Estimates for ideal, clean interfaces

When Rh (100) on a NbRu (101) substrate is calculated with ML-r²SCAN+rVV10, the ideal work of separation (W_sep) is 5.47 J/m2.
We ran ML-r²SCAN+rVV10 on Pnnm NiSb2(010) on Pm-3m LuMg(100) and found that its ideal work of separation (W_sep) is 2.44 J/m2.
When Al (100) on an In₂Ge₂O₇ (110) substrate is calculated with ML-r²SCAN+rVV10 (remark: this method failed a lab check: work of separation), the ideal work of separation (W_sep) is 1.86 J/m2.
We ran ML-r²SCAN+rVV10 on B₆O (011̄2) on an AlGa₃N₄ (010) [wurtzite (11-20)] substrate and found that its ideal work of separation (W_sep) is 3.14 J/m2.
When Sr (111)/Nb-terminated Nb₂AlC (0001) is calculated with ML-r²SCAN+rVV10 (remark: this method has passed no lab check, and failed one on pairs that react), the separation work is 2.08 J/m2.
When Fd-3m ZrMo2(111) on Pa-3 PdSb2(111) is calculated with ML-r²SCAN+rVV10, the ideal work of separation (W_sep) is 4.17 J/m2.
When Y₂C (0001) on a TlBiS₂ (0001) substrate is calculated with ML-r²SCAN+rVV10 (remark: this method failed a lab check: work of separation), the ideal work of separation (W_sep) is 0.66 J/m2.
We ran ML-r²SCAN+rVV10 on Th (111) on a Th₂N₂Te (101) substrate (remark: this method failed a lab check: work of separation) and found that its ideal work of separation (W_sep) is 1.45 J/m2.
When Mo₃Ga (110) on a Bi₄Si₃O₁₂ (110) substrate is calculated with ML-r²SCAN+rVV10 (remark: this method failed a lab check: work of separation), the ideal work of separation (W_sep) is 2.71 J/m2.
When Li (111) on a TiTc (100) substrate is calculated with ML-r²SCAN+rVV10, the ideal work of separation (W_sep) is 2.34 J/m2.
We ran ML-r²SCAN+rVV10 on IrO₂ (100) on a ScPt (110) substrate and found that its ideal work of separation (W_sep) is 4.8 J/m2.
We ran ML-r²SCAN+rVV10 on Au (111) on a Mo₃Al₂C (100) substrate and found that its ideal work of separation (W_sep) is 3.01 J/m2.
When I4/mmm Mn2Au(001) on Fm-3m Na2S(111) is calculated with ML-r²SCAN+rVV10 (remark: this method failed a lab check: work of separation), the ideal work of separation (W_sep) is 0.66 J/m2.
When Co₂Si (001) on an Au (110) substrate is calculated with ML-r²SCAN+rVV10, the ideal work of separation (W_sep) is 2.89 J/m2.
We ran ML-r²SCAN+rVV10 on GdNbO₄ (110) on a PtS (101) substrate and found that its ideal work of separation (W_sep) is 0.91 J/m2.
We ran ML-r²SCAN+rVV10 on YB₁₂ (110) on a HfB₂ (101̄1) substrate and found that its ideal work of separation (W_sep) is 3.84 J/m2.
When P4/mmm MnAl(001) on F-43m TiPtGe(100) is calculated with ML-r²SCAN+rVV10 (remark: this method failed a lab check: work of separation), the ideal work of separation (W_sep) is 3.22 J/m2.
When monoclinic MoO₂ (010) on a LaCuOS (001) substrate is calculated with ML-r²SCAN+rVV10 (remark: this method failed a lab check: work of separation), the ideal work of separation (W_sep) is 0.87 J/m2.
When Ti₂N (210) on a Ru (101̄0) substrate is calculated with ML-r²SCAN+rVV10, the ideal work of separation (W_sep) is 4.96 J/m2.
When Fm-3m Rh(111) on Fm-3m Th(111) is calculated with ML-r²SCAN+rVV10, the ideal work of separation (W_sep) is 5.08 J/m2.
When PdCu₃ (100) on a CdO (100) substrate is calculated with ML-r²SCAN+rVV10 (remark: this method failed a lab check: work of separation), the ideal work of separation (W_sep) is 1.56 J/m2.
We ran ML-r²SCAN+rVV10 on MgCu₂ (100) on a ZrTe₂ (0001) substrate and found that its ideal work of separation (W_sep) is 1.07 J/m2.
When YbIn (110) on a V₆Si₅ (011) substrate is calculated with ML-r²SCAN+rVV10, the ideal work of separation (W_sep) is 2.26 J/m2.
When Sn (100) on an AgTcO₄ (101) substrate is calculated with ML-r²SCAN+rVV10 (remark: this method failed a lab check: work of separation), the ideal work of separation (W_sep) is 0.78 J/m2.